# Predictions of a model fitted to DFT for possibly hypothetical materials

Calculations on a film of YZn on SiGe(110) with ML-DFT-r2SCAN yield a specific interfacial energy of -0.72 J/m2.
With ML-DFT-r2SCAN, we obtain for a film of TaB on Cd$_2$SeTe(001) a specific interfacial energy of 1.83 J/m2.